the a-SiO2/a-HfO2 interface with Sm–Li oxide interlayer (cation ratio 75:25) was studied in ML-r²SCAN (remark: a learned potential made the glass; this method failed a lab check; the HfO2 is largely crystalline), where its Vt shift equals -0.640 V.
Interstitial Al in V2WO8 (space group Cm) (in the growth that favours it most) was studied in ML-r²SCAN with HSE06 band edges (remark: further charges may be stable), where its formation energy with the Fermi level at midgap equals -1.70 eV.
Within ML-r²SCAN+rVV10, P-3m1 Ag2F(01-11) on F-43m GaSb(110) (remark: this method failed a lab check) is found to have an ideal work of separation of 1.10 J/m^2.
Ga2B3 (space group Cmmm) was studied in ML-r²SCAN, where its heat of formation equals 0.20 eV atom⁻¹.
Within ML-DD-RSH-CAM, N on S's site in BPS4 (space group I222) (remark: further charges may be stable) is found to have an acceptor ionization energy (0/-1) of 1.61 eV.
Within ML-r²SCAN+rVV10, monolayer WSe2 on TiN(110) is found to have a work per unit area to rigidly separate the interface of 1.03 J/m^2.
The (102) surface of IVF6 (space group P42/mcm) (from the bulk band edges) was studied in ML-r²SCAN, where its valence band maximum below the vacuum level equals 8.16 eV.
FrRbAg2Te2 (space group P21) was studied in ML-r²SCAN+rVV10, where its mh equals 0.64 m₀.
A (10-10)-oriented surface of Ca5P3H (space group P6_3/mcm) (from the bulk band edges) was studied in ML-HSE06, where its valence band maximum below the vacuum level equals 4.28 eV.
Within ML-r²SCAN+U, TaAlPNO5 (space group P3_1) is found to have a mh of 6.6 m₀.
Within ML-r²SCAN, BaCuIn6 (space group P4/mmm) is found to have a shear modulus G of 23.7 GPa.
Within ML-r²SCAN, double perovskite Ca2InSbO6 is found to have a heat of formation of -2.43 eV atom⁻¹.
Li2Ca2SbN (space group I-4) was studied in ML-G0W0 with spin-orbit coupling, where its predicted band gap equals 1.81 eV.
Sr4Ge5Te12S (space group Fdd2) (at 300 K) was studied in ML-r²SCAN+rVV10, where its lattice contribution to thermal conductivity in the isotopically pure limit equals 0.293 W/(m K).
Within ML-r²SCAN, BP(001) contacted by NbNi3 is found to have an interface energy of 1.20 J/m^2.
Ca16ZnIr4Pt7 (space group R-3m) was studied in ML-r²SCAN, where its bulk modulus equals 58 GPa.
V_C in C15H16N2OS (space group P2_1) was studied in ML-r²SCAN with HSE06 band edges (remark: further charges may be stable), where its acceptor ionization energy (0/-1) equals 3.64 eV.
Within an ML model of a learned potential, a-Al0.81Y0.1Si0.09Ox is found to have a density of 3.15 g/cm3.
Within ML-r²SCAN with HSE06 band edges, ZnO(000-1) contacted by YSe (remark: this method failed a lab check) is found to have a Schottky barrier height for electrons of 0.22 eV.
Within ML-r²SCAN+rVV10 with HSE06 band edges, I-42d AgInS2(110) on Fd-3m Lu2Sn2O7(110) is found to have a hole barrier from AgInS2 into Lu2Sn2O7 of 1.88 eV.
a-Zn0.57In0.26W0.17O1.47 was studied in ML-r²SCAN with HSE06's shift (remark: a learned potential made the glass; this method failed a lab check), where its predicted Tauc bandgap Eg equals 3.19 eV.
Within ML-r²SCAN, a crystalline Mo3NbN4/HfO2 stack, with 4.5 interfacial O atoms per nm² (remark: a learned potential made the glass) is found to have an unrelaxed Wad of 4.00 J/m^2.
Within ML-r²SCAN+rVV10, Ga2RuOS2 (space group P1) is found to have a predicted band gap of 0.05 eV.
Within ML-r²SCAN, Li2TaO3 (space group Fddd) is found to have a mh of 2.14 m₀.